Learned estimates of DFT results for possibly hypothetical materials:

We ran ML-DFT (r2SCAN) on Pd4B3Ga (I4/mmm) and found that its Debye temperature θD is 381 K.
We ran ML-r²SCAN+rVV10 on Ba8Mg5Te (I-4) and found that its Debye temperature θD is 141 K.
We ran ML-DFT (r2SCAN) on Rb9ScAg2O9 (P-1) and found that its Debye temperature θD is 218 K.
When Co3O3(VO4) (R3m) is calculated with ML-r²SCAN+U, the Debye temperature θD is 577 K.
We ran ML-DFT (r2SCAN) on TiZnNiCu (Pmmm) and found that its Debye temperature θD is 376 K.
When Hf9Cu2Si3N (Cmcm) is calculated with ML-DFT (r2SCAN), the Debye temperature θD is 352 K.
We ran ML-DFT (r2SCAN) on La5Al2 (C2/c) and found that its Debye temperature θD is 164 K.
When Al3RhPd2 (P4/mmm) is calculated with ML-DFT (r2SCAN), the Debye temperature θD is 403 K.
When Sn2Ni12As7 (P-6) is calculated with ML-DFT (r2SCAN), the Debye temperature θD is 323 K.
We ran ML-DFT (r2SCAN) on MgZr14MnGa8 (R-3) and found that its Debye temperature θD is 340 K.
When GaRu2B3 (Cmcm) is calculated with ML-DFT (r2SCAN), the Debye temperature θD is 608 K.
When Sr4Ta2P4PbO20 (P-1) is calculated with ML-DFT (r2SCAN), the Debye temperature θD is 374 K.
When TlSn3BiSb (Amm2) is calculated with ML-DFT (r2SCAN), the Debye temperature θD is 149 K.
We ran ML-DFT (r2SCAN) on ScPt3 (Pm-3m) and found that its Debye temperature θD is 325 K.
When GaAuRu2 (P4/mmm) is calculated with ML-DFT (r2SCAN), the Debye temperature θD is 329 K.
We ran ML-DFT (r2SCAN) on Mg7Ti24Al (P-1) and found that its Debye temperature θD is 428 K.
We ran ML-DFT (r2SCAN) on Zr12Zn3Cu2Ag3Pd4 (R-3m) and found that its Debye temperature θD is 255 K.
When ErTiB4 (Pbam) is calculated with ML-DFT (r2SCAN), the Debye temperature θD is 809 K.
We ran ML-DFT (r2SCAN) on BaMn (P21212) and found that its Debye temperature θD is 133 K.
We ran ML-DFT (r2SCAN) on Y5Mg3Sc3Cu (P-4) and found that its Debye temperature θD is 280 K.
When LaRuPt11 (C2/m) is calculated with ML-DFT (r2SCAN), the Debye temperature θD is 252 K.
When KNaMnSe3 (P-1) is calculated with ML-DFT (r2SCAN), the Debye temperature θD is 164 K.
When MgPt2 (C2/m) is calculated with ML-DFT (r2SCAN), the Debye temperature θD is 289 K.
We ran ML-DFT (r2SCAN) on MnNi5 (Amm2) and found that its Debye temperature θD is 463 K.